ML estimates for possibly hypothetical materials.

MgPdPt2O6 (space group Cmmm), substitutional F impurity at the O site
functional: ML-r²SCAN with HSE06 band edges
remark: further charges may be stable
(0/+) thermodynamic transition level above the valence band edge: 1.29 eV

GaInAs2 (space group P-4m2), interstitial In
functional: ML-r²SCAN with HSE06 band edges
remark: further charges may be stable
(0/+) thermodynamic transition level above the valence band edge: 0.70 eV

Y4Hf2Sc2O13 (space group Pnma), vacancy on the O sublattice
functional: ML-HSE06
remark: further charges may be stable
(0/+) thermodynamic transition level above the valence band edge: 4.21 eV

Cd5Se4S (space group Immm), vacancy on the S sublattice
functional: ML-HSE06
remark: further charges may be stable
(0/+) thermodynamic transition level above the valence band edge: 0.83 eV

AgTaO3 (space group R-3c), substitutional W impurity at the Ta site
functional: ML-r²SCAN with HSE06 band edges
remark: further charges may be stable
(0/+) thermodynamic transition level above the valence band edge: 2.98 eV

BPSe4 (space group I-4), substitutional Te impurity at the P site
functional: ML-DD-RSH-CAM
remark: further charges may be stable
(0/+) thermodynamic transition level above the valence band edge: 1.31 eV

Al2SiS5 (space group Pnma), native Al interstitial
functional: ML-r²SCAN with HSE06 band edges
remark: further charges may be stable
(0/+) thermodynamic transition level above the valence band edge: 2.65 eV

HgCdSeS (space group R3m), substitutional La impurity at the Hg site
functional: ML-HSE06
remark: further charges may be stable
(0/+) thermodynamic transition level above the valence band edge: 0.66 eV

CsBeScTe3 (space group Cmcm), substitutional I impurity at the Te site
functional: ML-DD-RSH-CAM
remark: further charges may be stable
(0/+) thermodynamic transition level above the valence band edge: 1.69 eV

ZnSnO3 (space group R-3), substitutional Cl impurity at the O site
functional: ML-r²SCAN with HSE06 band edges
remark: further charges may be stable
(0/+) thermodynamic transition level above the valence band edge: 3.34 eV

Ba3ZnPtO6 (space group R-3c), substitutional N impurity at the O site
functional: ML-HSE06
remark: further charges may be stable
(0/+) thermodynamic transition level above the valence band edge: 0.76 eV

Ba2SiS4 (space group Pnma), S-on-Si antisite
functional: ML-DD-RSH-CAM
remark: further charges may be stable
(0/+) thermodynamic transition level above the valence band edge: 1.54 eV

Sr2TiO4 (space group P21/m), Ti on Sr's site
functional: ML-r²SCAN with HSE06 band edges
remark: further charges may be stable
(0/+) thermodynamic transition level above the valence band edge: 4.48 eV

Na2PtCl6 (space group Fm-3m), native Na interstitial
functional: ML-DD-RSH-CAM
remark: further charges may be stable
(0/+) thermodynamic transition level above the valence band edge: 3.50 eV

AgCd2GaS4 (space group I-42m), O on S's site
functional: ML-HSE06
remark: further charges may be stable
(0/+) thermodynamic transition level above the valence band edge: 0.01 eV

Sr2In2O5 (space group C2/m), interstitial Au
functional: ML-r²SCAN with HSE06 band edges
remark: further charges may be stable
(0/+) thermodynamic transition level above the valence band edge: 2.61 eV